ML-r2SCAN gives Hf2SbS2 (#11) a ΔH_f (incl. SOC) of -1.32 eV atom⁻¹.
ML-r2SCAN predicts that Mg2BeTe3 (#167) has a v_t of 2.02 km/s.
ML-r2SCAN with HSE06 band edges gives N at the O position in STO (SrTiO3) (#221) (at the chemical potential limit most favorable to the defect) (remark: further charges may be stable) an E_f(q = -1, E_F = E_VBM) of 3.82 eV.
ML-r2SCAN predicts that Pt3In2Ga2 (C2/m) has a lowest plasmon energy of 13.6 eV.